Surrogate-model predictions

1. cubic SrTl(111)/hexagonal YB₂(101̄1) stack: ML-estimated r2SCAN+rVV10 separation work 1.8 J/m2
2. P63/mmc Cr2AlC(10-10) on I-42d ZnSnSb2(110): ML-estimated r2SCAN+rVV10 (remark: this method failed a lab check: work of separation) separation work 1.4 J/m2
3. tetragonal Hf₃Te₂(001)/cubic SrHg(100) stack: ML-estimated r2SCAN+rVV10 separation work 1.1 J/m2
4. Pmmn Cu3Ge(001) on I4/mmm WSi2(001): ML-estimated r2SCAN+rVV10 separation work 2.7 J/m2
5. body-centered cubic Ra(100)/half-Heusler TaRuSb(110) stack: ML-estimated r2SCAN+rVV10 (remark: this method failed a lab check: work of separation) separation work 1.3 J/m2
6. rhombohedral SrCN₂(112̄0)/orthorhombic ScAlN₂(110) [wurtzite (10-10)] stack: ML-estimated r2SCAN+rVV10 separation work 1.3 J/m2
7. orthorhombic FeAl₃Si₂(100)/anti-ThCr2Si2-type La₂BiO₂(103) stack: ML-estimated r2SCAN+rVV10 separation work 1.3 J/m2
8. tetragonal MnPd(110)/fcc Cu(111) stack: ML-estimated r2SCAN+rVV10 separation work 3 J/m2
9. orthorhombic Zr₃AlN(010)/hexagonal Hf₅Al₃N(101̄0) stack: ML-estimated r2SCAN+rVV10 separation work 3.8 J/m2
10. body-centered cubic Li(100)/orthorhombic BaI₂(101) stack: ML-estimated r2SCAN+rVV10 (remark: this method failed a lab check: work of separation) separation work 0.5 J/m2
11. C15 PrPt₂(110)/hexagonal WB₂(0001) stack: ML-estimated r2SCAN+rVV10 separation work 4 J/m2
12. film of Y(0001) on LaOBr(001) (matlockite structure): ML-estimated r2SCAN+rVV10 (remark: this method failed a lab check: a work of adhesion's change between two substrates) ideal work of separation (W_sep) 0.7 J/m2
13. Fm-3m Ni(100) on C2/m Ni3Sn4(100): ML-estimated r2SCAN+rVV10 separation work 3.4 J/m2
14. cubic CoSi(111)/chalcopyrite MgGeAs₂(100) stack: ML-estimated r2SCAN+rVV10 (remark: this method failed a lab check: work of separation) separation work 2.5 J/m2
15. rhombohedral CuRhO₂(101̄4)/rhombohedral RbErO₂(0001) stack: ML-estimated r2SCAN+rVV10 separation work 0.8 J/m2
16. cubic HfC(100)/cubic Yb(111) stack: ML-estimated r2SCAN+rVV10 separation work 2.1 J/m2